crystal & space group & method & estimated bandgap energy [eV] \\
\hline
Nb$_{4}$V$_{11}$CdSe$_{24}$ (niobium vanadium cadmium selenide) & C2/m, monoclinic & ML-DFT-HSE06 & 0.1 \\